| crystal | symmetry | functional | hole mass [m0] |
|---|---|---|---|
| La4Al6Ag2Se2O23 | P-1 | ML-r2SCAN | 7.0 |
| triclinic TlCr4O10 | P-1 | ML-r²SCAN+U | 7.3 |
| TlH2I | Pmmn | ML-r²SCAN+rVV10 | 0.68 |
| tetragonal Ca2InVO6 | I4/mmm | ML-r²SCAN+U | 1.98 |